Learned estimates of DFT results for possibly hypothetical materials.

Compound, Theory, Remark, Interfacial work of separation [J m⁻²]
hexagonal TaGe2(0001)/orthorhombic Y3Ge4(001) stack, ML-r²SCAN+rVV10, this method failed a lab check, 2.55
cubic Cs2SnCl6(110)/orthorhombic SrCaGe(001) stack, ML-r²SCAN+rVV10, this method failed a lab check, 1.28
"tetragonal Ba3In2O6(001)/tetragonal Zr3Ge(100) stack, coincidence cell 2", ML-r²SCAN+rVV10, this method failed a lab check, 2.54
trigonal MgBr2(0001)/cubic KF(100) stack, ML-r²SCAN+rVV10, this method failed a lab check, 0.15
orthorhombic Cu2HgSiSe4(110)/cubic Si(100) stack, ML-r²SCAN+rVV10, this method failed a lab check, 1.10
cubic TiW(100) [bcc (100)]/tetragonal AlInP2(001) [zincblende (100)] stack, ML-r²SCAN+rVV10, this method failed a lab check, 2.99
rhombohedral Bi2Te3(0001)/monoclinic Bi2In4S9(100) stack, ML-r²SCAN+rVV10, this method failed a lab check, 0.20
Pmmn Cu3Sn(001) on P63/mmc Ru(10-11), ML-r²SCAN+rVV10, this method failed a lab check, 3.68